# A fitted model's guesses for known or invented materials (not first-principles results)

Within ML-r2SCAN+rVV10, monolayer PtTe2 supported on Au (100) is found to have an unrelaxed separation energy per unit area of 1.06 J/m2.

monolayer PtSe2 supported on VS2 was studied in ML-r2SCAN+rVV10, where its unrelaxed separation energy per unit area equals 0.31 J/m2.

Within ML-r2SCAN+rVV10, monolayer α-In2Se3 (octahedral In down) supported on Zn (0001) is found to have an unrelaxed separation energy per unit area of 0.53 J/m2.

Within ML-r2SCAN+rVV10, monolayer Bi2Te3 supported on In (101) is found to have an unrelaxed separation energy per unit area of 0.46 J/m2.

Within ML-r2SCAN+rVV10, monolayer MoSi2N4 supported on Cu (100) is found to have an unrelaxed separation energy per unit area of 0.50 J/m2.

Within ML-r2SCAN+rVV10, monolayer SnSe on PdTe2 is found to have an unrelaxed separation energy per unit area of 0.43 J/m2.

Within ML-r2SCAN+rVV10, monolayer ZrS3 supported on Sc (0001) is found to have an unrelaxed separation energy per unit area of 6.32 J/m2.

monolayer SnS supported on Rh (100) was studied in ML-r2SCAN+rVV10, where its unrelaxed separation energy per unit area equals 3.02 J/m2.

monolayer GaTe supported on AuAl2 (111) was studied in ML-r2SCAN+rVV10, where its unrelaxed separation energy per unit area equals 0.44 J/m2.

Within ML-r2SCAN+rVV10, monolayer PdSe2 supported on Ag (111) is found to have an unrelaxed separation energy per unit area of 0.99 J/m2.

Within ML-r2SCAN+rVV10, monolayer MoSSe (Se side down) supported on Pb (100) is found to have an unrelaxed separation energy per unit area of 0.38 J/m2.

Within ML-r2SCAN+rVV10, monolayer phosphorene supported on Tl (10-10) is found to have an unrelaxed separation energy per unit area of 0.48 J/m2.